Rough figures, taken from calculations and perturbed at random

approximate HSE06 predicts that the Mg_Hf-Si_Hf complex in monoclinic HfO2 (remark: the host may rearrange around Mg_Hf–Si_Hf(0)) has a binding energy of the neutral pair of 1.6 eV.